Note: every value here is a machine-learned estimate of the named method's result; none was calculated or measured. Some random noise has been added.

For a system consisting of the Ta_i defect at the SiGe(110) face beneath a layer of PdBi2 (relaxed from COD 9012855) (remark: an idealized interface), the ML-predicted r2SCAN segregation energy (negative when the best interface site is more stable than a site inside the semiconductor) is about -2.1 eV.
The dopant segregation energy (best interface site relative to the semiconductor interior, negative if the interface is preferred) for an interface between MoN (rock salt) and Si(001) containing an interstitial Ta atom (remark: an idealized interface), according to ML-predicted r2SCAN, is -2.91 eV.
We consider a single Pd interstitial at the plane of contact between amorphous Al2Hf2O7 and Si(001) (remark: an idealized interface; a learned potential made the glass), for which the ML-predicted r2SCAN segregation energy per atom (most stable interface position minus a position inside the semiconductor) is -0.13 eV.
With ML-predicted HSE06, the defect-defect binding energy for the nearest-neighbour pair of interstitial Sc and P at a site normally held by O in SnO2 (remark: all defects neutral) is 2.28 eV.
We report the ML-predicted r2SCAN interface segregation energy (lowest-energy interface site minus semiconductor bulk site) for a single Cu interstitial at the junction of amorphous La0.6Sc0.4O1.5 and SiGe(001) (remark: an idealized interface; a learned potential made the glass) as -1.1 eV.
We report the ML-predicted HSE06 pair dissociation energy (energy needed to split the neutral pair into isolated neutral defects) for Na at a site normally held by Hf with a vacancy on the Si sublattice as its nearest neighbour in HfSiO4 (I41/amd) as about 3.66 eV.
The short answer is that the ML-predicted r2SCAN interfacial work of separation (both surfaces relaxed, impurity retained by the one that binds it more strongly) for the Co(0001)/fluorite-type CeO2(111) stack with B at a coverage of 0.57 ML between the layers (remark: not checked against measurements) is 2.36 J/m2.
The binding energy obtained with ML-predicted HSE06 for H occupying one Si site adjacent to substitutional B on the Ge site in SiGe (F-43m) (remark: all defects neutral) is about 0.41 eV.
Our ML-predicted r2SCAN estimate of the energy of segregation (dopant at the optimal interface site minus dopant in the semiconductor) for B on a host lattice site at the boundary between Si(111) and a film of TiNi2Ga (remark: an idealized interface) is about -0.3 eV.
The entry for the interface between W(110) and FeSi-type RhSi(001) containing H at a coverage of 0.92 ML (remark: not checked against measurements) records the ML-predicted r2SCAN relaxed adhesion energy (work per area to split the interface, minimized over which surface keeps the impurity) as 1.33 J/m2.
The ML-predicted r2SCAN functional places the interface segregation energy (lowest-energy interface site minus semiconductor bulk site) for substitutional In at the interface that Ge(111) forms with ScPd3 (remark: an idealized interface) at -0.9 eV.
In ML-predicted HSE06, the pair binding energy (energy of the isolated neutral defects minus that of the neutral pair) associated with a single La atom replacing In directly beside an extra Mo atom between lattice sites in bixbyite In2O3 is about 0.16 eV.
As for Y at a site normally held by Si as a nearest neighbour of a single Al atom replacing Ge in SiGe, ordered as zinc blende (the real alloy is random) (remark: all defects neutral), the pair binding energy with ML-predicted HSE06 comes out at about 0.7 eV.
ML-predicted HSE06 | a single N atom replacing As next to substitutional Te on the As site in zinc-blende BAs | pair stabilization energy (energy saved by combining two neutral defects into a neutral complex) | about 1.3 eV
With exchange and correlation described by ML-predicted r2SCAN, the best-site segregation energy for the Hf interstitial at the ScGe/Si(110) interface (remark: an idealized interface) is -2.9 eV.
At the ML-predicted HSE06 level, the cluster binding energy (isolated neutral vacancy and dopants minus the neutral cluster) for a single InMg3V defect in silicon is 6.2 eV.
If ML-predicted r2SCAN is used for In occupying one Si site placed at the CuGa2 (relaxed from COD 1524302)-on-Si(111) interface (remark: an idealized interface), the resulting segregation energy (best interface site versus semiconductor bulk, negative values favour pile-up) is -0.7 eV.
Note on Ni occupying one Si site directly beside Li at a site normally held by Si in SiGe, ordered as zinc blende (the real alloy is random): binding energy (energy released when two neutral defects form a neutral pair) with ML-predicted HSE06 is 1.1 eV.
